Estimated by a model fitted to DFT

* 4H-SiC in P63mc, B on Si's site next to vanadium (V, which isn't a vacancy) on C's site: ML-DFT-HSE06 (remark: shallow levels aren't counted) transition level above valence band (+1/0) 0.77 eV